Estimated by a model fitted to DFT

{"compound": "wurtzite GaN", "system": "first-neighbour pair formed by Nb at a site normally held by Ga and the Li_i defect", "method": "surrogate HSE06", "stabilization energy of the pair in Nb_Ga(0) + Li_i(+1) → Nb_Ga–Li_i(+1) [eV]": 0.27}
{"compound": "InGaZnO4", "space_group": "P2/m", "system": "Al replacing a Zn atom next to a Ge_In substitution, an ordered alloy", "method": "surrogate HSE06", "binding energy of the complex formed via Al_Zn(+1) + Ge_In(+1) → Al_Zn–Ge_In(+2) [eV]": -0.31}
{"compound": "BN", "space_group": "F-43m", "system": "complex of Cd on the B site and Mo replacing a B atom", "method": "surrogate HSE06", "fixed-charge binding energy for Cd_B(-1) + Mo_B(+1) → Cd_B–Mo_B(0) [eV]": 1.01}
{"compound": "bulk 2H-WS2", "system": "Re atom occupying a W site paired with a N_i interstitial", "method": "ML-predicted HSE06", "equilibrium binding energy at the conduction band's bottom [eV]": 0.48}
{"compound": "anatase TiO2", "system": "one La atom in place of a host Ti atom next to the Ta-on-Ti substitution", "method": "ML-predicted HSE06", "remark": "shallow levels aren't counted", "transition level for +3/+2 relative to the VBM [eV]": 0.57}
{"compound": "β-Ga2O3", "space_group": "C2/m", "system": "one Te atom in place of a host O atom adjacent to W at a site normally held by Ga", "method": "ML-estimated HSE06", "complex binding energy, Te_O(0) + W_Ga(0) → Te_O–W_Ga(0) [eV]": 0.32}
{"compound": "α-quartz GeO2", "system": "F_i-N_i pair", "method": "ML-predicted HSE06", "remark": "shallow levels aren't counted", "thermodynamic charge transition level (+1/0) from the valence band [eV]": 2.11}
{"compound": "α-quartz SiO2", "system": "extra K atom between lattice sites next to P substituting for Si", "method": "ML-HSE06", "complex binding energy with E_F at the conduction band's bottom [eV]": 0.51}